Estimates, from a fitted model

Columns: ML-estimated bandgap [eV]; ML-estimated dielectric constant
Yb₀.₁₅Ca₀.₈₅I₂ is 3.76 6.9
Rb3Nd3HgTeS6 is 2.40 13.3
KN0.25Br0.75O3 is 4.33 6.8
Ag₃Ba₅Bi₃CoS₁₂ is 1.18 26.8
Al₀.₆Mn₀.₄N is 2.70 13.6
MnO₆Ru₂ is 0.39 18.1
Eu₂I₁.₉₈Br₀.₀₂O is 1.98 10.0
EuSnSe₀.₁S₂.₉ is 1.45 16.2
ClGd₅O₇ is 5.33 15.8
Cs₂I₆Tc is 1.40 7.5
Li2MgSnS4 is 3.22 7.1
EuSnTe₄Zn is 1.09 14.4
Rb₆Sn₂Te₇ is 1.55 7.5
Zr₀.₉₅Mo₀.₀₅O₂ is 4.41 26.1
Cs₂.₉₅Rb₀.₀₅CeCl₆ is 3.48 6.2
Hf0.99Ti1.01O4 is 3.56 34.1
Im-3 O₁₂SrTi₄Zn₃ is 3.02 147
Bi₂.₉₄Ho₀.₀₆ClO₄ is 2.82 27.3
Aea2 Bi₂CsO₁₂SrTa₃ is 3.77 117
Cr0.9Tl0.1O3 is 1.50 7.9
Er₀.₉₈Nd₀.₀₂BiW₂O₉ is 3.27 26.1
InAlS3 is 2.85 9.9
Br₆Cs₂DyLi is 5.74 8.4
P2₁/c Ba₀.₇Sr₀.₃Cl₂H₄O₂ is 7.07 7.4
Tb₂.₄Nd₀.₆In₅S₁₂ is 1.57 21.3
FeP₄Sn₄ is 0.52 31.0
CdAs1.94Sb0.06 is 0.99 18.3
Cs3Bi0.3Sb1.7Br9 is 2.45 13.1
Ga₀.₂Te₀.₃Pb₀.₈Se₀.₇ is 0.55 121
Ag₉As₄S₁₂Tl₄ is 1.93 21.3
Ga₅Mg₄RbS₁₂ is 3.40 9.1
Au₂Ca₆H₆N₄Y is 1.78 15.0